Surrogate-model predictions

silicon, Cr interstitial with the Si vacancy as its nearest neighbour by ML-predicted HSE06 => binding energy (positive if they attract) (Fermi level at the conduction band's bottom) 2.68 eV
germanium, O at an interstitial site with interstitial Ni as its nearest neighbour by ML-HSE06 => binding energy at E_F = the conduction band's bottom 0.37 eV
zinc-blende GaP, complex of Be on the Ga sublattice and one Al atom in place of a host Ga atom at nearest-neighbour separation by estimated HSE06 => neutral complex dissociation energy 0.01 eV
θ-Al2O3, Na-on-Al substitution and one Si atom in place of a host Al atom side by side by ML-predicted HSE06 => binding energy (positive if they attract) (Na_Al(-2) + Si_Al(+1) → Na_Al–Si_Al(-1)) 1.21 eV
wurtzite GaN, nearest-neighbor pair of a Ga_i interstitial and carbon replacing a gallium atom by ML-estimated HSE06 (remark: shallow levels aren't counted) => E(+4/+2) − E_VBM 0.95 eV
cubic BN, first-neighbour pair formed by the Ba-on-B substitution and interstitial Mn by ML-estimated HSE06 (remark: shallow levels aren't counted) => location of ε(0/-1) above the valence band edge 5.06 eV
zinc-blende ZnTe, +1 state of the As interstitial by ML-r2SCAN => rate-limiting migration barrier 0.51 eV
4H-SiC (space group P63mc), complex of an Al_C substitution and a N_C substitution by estimated HSE06 (remark: shallow levels aren't counted) => transition level above valence band (+2/+1) 0.42 eV
hexagonal La2O3, N substituting for O as a nearest neighbour of C occupying one La site by ML-HSE06 (remark: shallow levels aren't counted) => +4/+3 level, VBM-referenced 2.07 eV
SnO (space group P4/nmm), +1 state of diffusing Pd interstitials, tetragonal by ML-predicted r2SCAN => migration barrier 0.69 eV
monoclinic ZrO2, nearest-neighbor pair of an extra, interstitial carbon atom and nitrogen at an oxygen site by estimated HSE06 => binding energy of the neutral pair 2.76 eV
β-Ga2O3 (space group C2/m), interstitial Cl next to interstitial vanadium (V, which isn't a vacancy) by ML-DFT-HSE06 (remark: shallow levels aren't counted) => trap level Et − Ev (4+/3+) 1.48 eV
baddeleyite-type HfO2, 1NN complex of the Ni-on-Hf substitution with a single Hf atom replacing O by surrogate HSE06 => binding energy of the complex formed via Hf_O(0) + Ni_Hf(-2) → Hf_O–Ni_Hf(-2) 2.56 eV
AlN, mobile interstitial Si carrying total charge +2, wurtzite by ML-estimated HSE06 => kinetic barrier to long-range diffusion 1.39 eV
cubic diamond (C), aluminum on the carbon site paired with a copper atom at an interstitial site by estimated HSE06 (remark: shallow levels aren't counted) => distance of the -1/-2 level below the conduction band 0.21 eV
HfZrO4 (space group Pc), Ca_Zr-Si_Hf complex, an ordered alloy by estimated HSE06 (remark: shallow levels aren't counted) => position of the -2/-4 level above the VBM 5.35 eV
C-type Y2O3, nearest-neighbour configuration of Ni on the Y sublattice and Al substituting for Y by ML-estimated HSE06 => binding energy of the neutral pair 0.47 eV
β-Si3N4, interstitial K atom and one N atom in an interstitial position side by side by ML-HSE06 (remark: shallow levels aren't counted) => position of the +1/0 level above the VBM 1.5 eV
zinc-blende AlAs (space group F-43m), Cl substituting for As adjacent to interstitial H by ML-predicted HSE06 (remark: shallow levels aren't counted) => location of ε(+3/+1) above the valence band edge 0.01 eV
Y3Al5O12 (space group Ia-3d), S_i(-2), garnet by surrogate HSE06 => migration enthalpy 1.13 eV
hafnon, HfSiO4, Fe_Si-N_i complex by ML-estimated HSE06 (remark: shallow levels aren't counted) => thermodynamic -3/-4 level above the valence band 5.74 eV
Si2N2O (space group Cmc21), complex of Ti occupying one Si site and the Sn_Si substitutional defect at nearest-neighbour separation by ML-estimated HSE06 (remark: shallow levels aren't counted) => transition level above valence band (-1/-2) 5.26 eV
2H-MoS2, Ti on Mo's site next to interstitial Li by ML-HSE06 (remark: shallow levels aren't counted) => 0/-1 charge-state transition energy above the VBM 0.19 eV
SrTiO3, Si on O moving with a neighbouring V_O carrying total charge 0, tetragonal by ML-r2SCAN => migration enthalpy 1.75 eV